Rough figures, taken from calculations and perturbed at random.

The highest transition-state energy among solute hops that approximate HSE06 assigns to vacancy-mediated nitrogen diffusion on the oxygen sublattice in La2O3 (No. 164, hexagonal, q=-1) (remark: At the highest saddle the closed shell isn't the lowest electronic state) is about 2.26 eV.
With the approximate HSE06 functional, the highest transition-state energy among solute hops for vacancy-mediated carbon diffusion on the oxygen sublattice in TiSrO3 (No. 140, tetragonal, q=0) works out to about 2.59 eV.
Within the approximate r2SCAN approximation, the highest transition-state energy among solute hops for vacancy-mediated titanium diffusion on the cobalt sublattice in CoSi2 (No. 225, fluorite-type) takes the value 2.0 eV.
Estimated highest transition-state energy among solute hops for vacancy-mediated carbon diffusion on the oxygen sublattice in SiO2 (No. 154, α-quartz, q=-2) (remark: The r2SCAN search in the smaller supercell gave a path whose top lies 0.4 eV above this path's highest saddle in that same cell; In r2SCAN a form with the empty site further from the guest, or the host further rearranged, lies up to 0.8 eV below the lowest compact form; The r2SCAN search in 72 sites also met a path whose top is at only about 4.2 eV; The lowest form's or the saddle's largest moves, in the smaller cell and then in HSE06, add up to over 0.8 Å, so HSE06's value is less sure) (approximate r2SCAN): about 4.67 eV.
For vacancy-mediated gallium diffusion on the copper sublattice in Cu (No. 225, fcc), we find the approximate r2SCAN highest transition-state energy among solute hops to be 0.53 eV.
[approximate r2SCAN] The highest transition-state energy among solute hops for vacancy-mediated palladium diffusion on the gold sublattice in Au (No. 225, fcc) is about 1.08 eV.
The table lists the approximate r2SCAN highest transition-state energy among solute hops for Si migration by the vacancy mechanism in TiC (Fm-3m, rock-salt, on Ti's site, paired with a vacancy of Ti) (remark: The C atoms round a vacancy of Ti can bond to each other in many ways, of which a search meets only some) as about 5.19 eV.
